orthorhombic hafnium iron carbide (Hf3FeC4) (space group Immm), neutral carbon-site vacancy, C-rich by ML-r2SCAN → formation energy 0.8 eV
rhombohedral intermetallic Co5Ga4 (space group R-3m) by ML-r2SCAN → shear modulus 77 GPa
KF(H2S)2 in bilayer form by ML-r2SCAN+rVV10 (remark: this method failed a lab check) → work of separation 0.36 J/m²
orthorhombic MgZnSi2P4 (space group P222_1) by ML-r2SCAN+rVV10 → hole mass 0.6 m_e
ZrGa2 on ZnO(0001) by ML-r2SCAN → interface energy -2.1 J/m²
triclinic C22K24S2 (space group P-1) by ML-r2SCAN+rVV10 → estimated band gap 2.1 eV
Tc (space group P63/mmc), dilute Ru solute by ML-r2SCAN → heat of solution from its element -0.4 eV
orthorhombic dysprosium platinum germanide (DyPtGe) (space group Pnma) by ML-r2SCAN → plasma frequency 4.1 eV
orthorhombic intermetallic Ca5In2 (space group Cccm), (111) facet by ML-r2SCAN → surface energy 0.6 J/m²
monoclinic C15H15ClO6 (space group C2/c), oxygen-site vacancy, in the growth that favours it most by ML-r2SCAN with HSE06 band edges (remark: further charges may be stable) → formation energy with Fermi level in mid gap 0.7 eV
tetragonal rubidium azide (space group P4/mmm) by ML-r2SCAN → static dielectric constant 5.4
orthorhombic lead tin manganese oxide (Pb4Sn3MnO12) (space group F222) by ML-r2SCAN → estimated band gap 1.3 eV
hexagonal intermetallic VPd (space group P-6m2), (11-22) facet by ML-r2SCAN → surface energy 2.0 J/m²
Zr3Sn (space group Pm-3n) by ML-r2SCAN → bulk modulus 104 GPa
monoclinic Hf4U4Al3TlCr4Os6 (space group Pm) by ML-r2SCAN → bulk modulus 154 GPa
monoclinic palladium tin sulfide (PdSnS4) (space group C2/m) by ML-r2SCAN+rVV10 → shear modulus 27 GPa
monoclinic cadmium gallium selenide (Cd2GaSe3) (space group Cc), (010) facet by ML-r2SCAN → surface energy 0.3 J/m²
Sr2Zr3O8 (space group C2/m), Ag on Zr's site by ML-DD-RSH-CAM (remark: further charges may be stable) → transition level above valence band (0/-1) 2.7 eV
single-layer SnS2 in contact with Ru(11-20) by ML-r2SCAN+rVV10 with HSE06 band edges (remark: this method failed a lab check) → electron barrier 0.7 eV
rhombohedral Zn2CuO2Br (space group R-3m), interstitial hydrogen by ML-HSE06 (remark: further charges may be stable) → transition level above valence band (+1/0) 1.5 eV
triclinic C14H13AgCaF4N5 (space group P-1) by ML-r2SCAN+rVV10 → hole mass 10 m_e
orthorhombic lanthanum aluminium oxide (space group Pnma), aluminum self-interstitial by ML-HSE06 (remark: further charges may be stable) → transition level above valence band (0/-1) 5.4 eV
single-layer BiOBr in contact with IrTe2 by ML-r2SCAN+rVV10 → unrelaxed work of separation 0.2 J/m²
film of amorphous Dy0.6Al0.4O1.5 on InGaAs2 by ML-r2SCAN with hybrid band edges (remark: a learned potential made the glass; this method failed a lab check; 4f levels left out) → electron barrier 2.8 eV
triclinic Ca20H18B2N2O12 (space group P-1) by ML-r2SCAN+rVV10 → formation energy -1.8 eV per atom
CdBeS2 (space group I-42d) by ML-r2SCAN (remark: without LO-TO splitting) → highest zone-center phonon frequency 535 cm⁻¹
cubic silver zirconium sulfide (Ag4Zr3S8) (space group P4_332) by ML-HSE06 → estimated band gap 1.8 eV
monoclinic BaNa2YBiTe4S (space group P2/m) by ML-r2SCAN+rVV10 → formation energy -1.4 eV per atom
TbAs(100) [Fm-3m]/IrSb3(110) [Im-3] by ML-r2SCAN+rVV10 with HSE06 band edges (remark: this method failed a lab check; 4f levels left out) → electron barrier 0.8 eV
Cd16Zr15O42(SO6) (space group P-1) by ML-r2SCAN+U → bulk modulus 163 GPa
amorphous Y50Si44Ca6 oxide by ML-r2SCAN (remark: a learned potential made the glass) → formation energy -3.4 eV/atom
monoclinic GeIrSe (space group P2_1), fluorine on the selenium site by ML-r2SCAN with HSE06 band edges (remark: further charges may be stable) → transition level above valence band (0/-1) 0.7 eV